Machine-learning estimates, not calculations

ZrO2 [P42/nmc], Ru migration by the interstitial mechanism, tetragonal, charge +2 by ML-predicted DFT (r2SCAN) => migration barrier 2.75 eV
alpha-quartz silica, chromium-lithium pair (Cr_i–Li_i) by ML-hybrid DFT (HSE06) (remark: shallow levels aren't counted) => Ec − ε(1+/0) 2.05 eV
alpha-Al2O3 [R-3c], B on Al's site next to P on Al's site by ML-hybrid DFT (HSE06) => binding energy Eb for B_Al× + P_Al× ⇌ (B_Al–P_Al)× (positive means attraction) 1.06 eV
indium phosphide, yttrium-vacancy pair (Y_In–V_P) by ML-hybrid DFT (HSE06) => binding energy Eb for EF at the VBM (positive means attraction) 0.04 eV
monoclinic hafnia [P2_1/c], indium-hafnium pair (In_Hf–Hf_i) by estimated hybrid DFT (HSE06) (remark: shallow levels aren't counted) => ε(0/1−) − Ev 4.81 eV
silicon, antimony interstitial migration, triply positive by ML-hybrid DFT (HSE06) => migration barrier 1.54 eV
h-boron nitride [P6_3/mmc], molybdenum-strontium pair (Mo_B–Sr_B) by ML-hybrid DFT (HSE06) => binding energy Eb for neutral pair from neutral constituents (positive means attraction) 2.94 eV
InGaZnO4 [P2/m], Fe migration by the interstitial mechanism, ordered crystalline, charge 0 by surrogate DFT (r2SCAN) => migration barrier 0.55 eV
cubic yttria [Ia-3], gallium-indium pair (Ga_O–In_Y) by ML-hybrid DFT (HSE06) (remark: shallow levels aren't counted) => ε(0/1−) − Ev 3.51 eV
beta-silicon nitride [P6_3/m], tin-hydrogen pair (Sn_Si–H_i) by estimated hybrid DFT (HSE06) => binding energy Eb for Sn_Si× + H_i• ⇌ (Sn_Si–H_i)• (positive means attraction) 0.1 eV
wurtzite GaN [P63mc], vacancy of Ga next to interstitial K by ML-hybrid DFT (HSE06) => binding energy Eb for EF at midgap (positive means attraction) 2.33 eV
4H-silicon carbide, zinc-fluorine pair (Zn_Si–F_i) by ML-predicted hybrid DFT (HSE06) => binding energy Eb for neutral pair from neutral constituents (positive means attraction) 2.9 eV